Approximate values from a learned model for real and hypothetical materials:

When monoclinic Zr9LaN3O3(001) (space group P21/m) is calculated with ML-r²SCAN, the work function φ is 2.7 eV.
When monolayer WSSe (S side down) on Y(0001) is calculated with ML-r²SCAN+rVV10, the rigid work of separation is 2.2 J m-2.
We ran ML-r²SCAN on trigonal BiPo2O5F (space group P-3m1) and found that its electron effective mass is 0.5 m_e.
When Zn0.375Mg0.625Se0.625Te0.375/In0.5Ga0.5As0.875Sb0.125 on GaSb(001) is calculated with ML-HSE06+SOC (remark: this method failed a lab check), the conduction-band offset (In0.5Ga0.5As0.875Sb0.125 minus Zn0.375Mg0.625Se0.625Te0.375) is -1.1 eV.